crystal	space group	theory	Poisson coefficient
intermetallic Sr2Mg4ZnCr3	P-4m2, #115	ML-DFT (r2SCAN)	0.27
SrIn5Ga	P4/mmm	ML-DFT (r2SCAN)	0.34
BaCaGa4Fe2GePt3	Cmmm	ML-DFT (r2SCAN)	0.30
Cu4Ni2Rh9S3 (copper nickel rhodium sulfide)	P-31m, #162	ML-DFT (r2SCAN)	0.34
BaAc2PdO6 (barium actinium palladium oxide)	P21/c, #14	ML-DFT (r2SCAN)	0.35
intermetallic CaFeNi4	Cmmm, #65	ML-DFT (r2SCAN)	0.29
Sc8Mo3WN12	P4/mmm	ML-DFT (r2SCAN)	0.23
triple perovskite Sr3NiTa2O9	-	ML-DFT (r2SCAN)	0.27
S6WTe2	P-62m	ML-r²SCAN+rVV10	0.29
BaAlF6 (barium aluminum fluoride)	R-3m, #166	ML-DFT (r2SCAN)	0.35
CaGaF5	P212121	ML-r²SCAN+U	0.28
ZrOsGe (zirconium osmium germanide)	P-62m, #189	ML-DFT (r2SCAN)	0.29
TaIr2Cu	I4/mmm	ML-DFT (r2SCAN)	0.32
Ba3Sr6In2CuSi3	C2/m, #12	ML-DFT (r2SCAN)	0.26
intermetallic Fe8ZnAl7	R3, #146	ML-DFT (r2SCAN)	0.28
CuCrSnS4 (copper chromium tin sulfide)	Imma, #74	ML-DFT (r2SCAN)	0.28